monolayer ZrSe3 on AuIn2(111) by ML-r2SCAN+rVV10 with HSE06 band edges (remark: this method failed a lab check) → electron injection barrier 0.35 eV
Ca15Mg8Cd4C3N6 (No. 2) by ML-r2SCAN → bulk resistivity at room temperature 34.6 μΩ cm
LaHfNiCu2(112) slab (No. 63) by ML-PBEsol → workfunction 3.53 eV
Ba2Na2Be2CdO8 (C2/m) by ML-HSE06 → predicted bandgap energy 3.86 eV
a-Ge–Si–Te–Se (17 at.% Ge, 5 at.% Si, 70 at.% Te and 8 at.% Se) by ML-r2SCAN with HSE06's shift (remark: a learned potential made the glass; this method failed a lab check) → predicted E_g (Tauc) 0.70 eV
a-Ge–Si–Se (8 at.% Ge, 10 at.% Si and 82 at.% Se) by ML-r2SCAN (remark: a learned potential made the glass) → static relative permittivity 7.24
Mn3PtSi4 (No. 11), Mn and Pt on each other's sites, charge: 0 by ML-r2SCAN → formation energy of a close antisite pair 0.23 eV
NbPd12Zn3 (Pm) by ML-r2SCAN → Drude plasma frequency 3.09 eV
a-AlMgSiOx (Al:Mg:Si = 51:32:17) by ML-r2SCAN (remark: a learned potential made the glass) → predicted band gap including tail states 3.99 eV
amorphous Si61Ni39 oxide by ML-r2SCAN (remark: a learned potential made the glass) → static relative permittivity 5.71
Co7H7MgNO6 (No. 15) by ML-r2SCAN+rVV10 → bulk elastic modulus 97 GPa
NaSbS2 (C2/c) by ML-r2SCAN → electronic part of the relative permittivity at the r²SCAN level 7.06
(V,Pm)O_x-inserted amorphous SiO2/HfO2 (inserted cations: 75% V, 25% Pm) by ML-r2SCAN (remark: a learned potential made the glass; this method failed a lab check; the HfO2 is largely crystalline) → V_th shift -0.276 V
amorphous SiO2/HfO2 with an oxide layer of 50% Ca and 50% V by ML-r2SCAN (remark: a learned potential made the glass; this method failed a lab check; the HfO2 is largely crystalline) → V_th shift -0.462 V
a-Ge–Te–S (47 at.% Ge, 7 at.% Te and 46 at.% S) by ML-r2SCAN (remark: a learned potential made the glass) → static relative permittivity 17.9
HfMgAl5Ni3 (No. 164) by ML-r2SCAN → predicted bandgap energy 0.00 eV
Ca4H6Se (No. 137) by ML-r2SCAN → m_h* 1.20 m_e
SrCaZn3(001) slab (No. 63) by ML-r2SCAN → workfunction 2.90 eV
a-TaZrNbOx (Ta:Zr:Nb = 75:17:8) by ML-r2SCAN (remark: a learned potential made the glass) → static relative permittivity 19.9
Fe3Pd electrode on a-SiO2 by ML-r2SCAN (remark: a learned potential made the glass; this method failed a lab check) → EWF 4.31 eV
hexagonal boron nitride (0001)/monoclinic niobium pentoxide (100) heterointerface by ML-r2SCAN+rVV10 with HSE06 band edges → VBO (BN − Nb2O5) 2.17 eV
nickel monosilicide/O-terminated diamond(110) metal-semiconductor junction by ML-r2SCAN → energy per unit interface area -1.52 J/m²
Cr2(SbO4)Br (No. 14) by ML-r2SCAN+U and HSE06 → high-frequency dielectric constant 4.78
KF(H2O)2 homobilayer by ML-r2SCAN+rVV10 (remark: this method failed a lab check) → work of adhesion 0.563 J/m²
RaThN2(0001) slab (No. 194) by ML-r2SCAN → ionization potential 1.61 eV
Cs4CaYMg3Br9Cl6 (No. 149) by ML-r2SCAN+rVV10 → electron band mass 2.73 m_e
InPb4N3 (P63/mmc) by ML-r2SCAN, quasi-harmonic to first order → r²SCAN orientation-averaged coefficient of linear thermal expansion at 300 K 17.7 10⁻⁶/K
Bi2GeSe4 (No. 8) by ML-r2SCAN+rVV10 (remark: without LO-TO splitting) → maximum zone-center phonon frequency (no LO-TO splitting) 197 cm⁻¹
Na3OsSc3O8 (R-3m) by ML-r2SCAN → electron band mass 5.0 m_e
cubic potassium chloride (110)/tetragonal HgCdTe2(100) [zincblende (110)] heterointerface by ML-r2SCAN+rVV10 with HSE06 band edges → VBO (KCl − HgCdTe2) -3.26 eV
a-TiSbSe (atomic ratio Ti:Sb:Se = 50:20:30) by ML-r2SCAN with HSE06's shift (remark: a learned potential made the glass; this method failed a lab check) → predicted E_g (Tauc) 2.09 eV
scandium trialuminide electrode on a-HfO2 by ML-r2SCAN (remark: a learned potential made the glass; this method failed a lab check) → EWF 3.47 eV